Learned estimates of DFT results for materials that may not exist.

According to ML-DFT-r2SCAN, a (011) slab of orthorhombic BaRhSn4 in Cmcm has an energy of fluorine adsorption with the regularized-restored SCAN (r²SCAN) functional of -1.57 eV.
At the ML model of the study of adsorption in HSE06+D4 (starting from r²SCAN's structures) level, a (100) slab of orthorhombic Cd2SeTe2Zn in Cmc21 shows an E_ads(H) from HSE06+D4 of 1.65 eV.
At the ML model of the study of adsorption in HSE06+D4 (starting from r²SCAN's structures) level, a (111) slab of orthorhombic AuNi3Sr2 in Fmmm shows a ΔE_ads(NH2) at the HSE06-D4 level of -1.00 eV.
According to an ML model of the study of adsorption in HSE06+D4 (starting from r²SCAN's structures), a (001) slab of tetragonal BCo6Hf2 in P4/mmm has an E_ads(H) from HSE06+D4 of -0.99 eV.